Rough figures, taken from calculations and perturbed at random.

Turning to the Na-Ti pair (Na<sub>Mg</sub>–Ti<sub>Mg</sub>) in rock-salt MgO, the approximate HSE06 binding energy (positive if they attract) (Na_Mg(-1) + Ti_Mg(0) → Na_Mg–Ti_Mg(-1)) amounts to about 0.2 eV.
This section concerns the Be-Li pair (Be<sub>Al</sub>–Li<sub>Al</sub>) in w-AlN, whose binding energy (positive if they attract) (between neutral defects) in approximate HSE06 is 0.4 eV.
For a Σ5(210) grain boundary in rhodium with boron occupying interstice 1 and phosphorus replacing the host atom at the spacious site, the segregation energy per defect expected from approximate r²SCAN (VASP, on a learned potential's structure, cutoff ev: 450, mesh ang: 32, semicore: True) is about -1.39 eV.
The approximate HSE06 value of the metastable transition level above valence band (+1/0) for the N-Ta pair (N<sub>O</sub>–Ta<sub>Zr</sub>) in m-ZrO<sub>2</sub> is about 0.93 eV.
Approximate r2SCAN | interstitial Na at the Ge/Si(001) interface (1.69×10¹⁴ per cm²) | partition energy (inside Ge less inside Si) | -0.17 eV
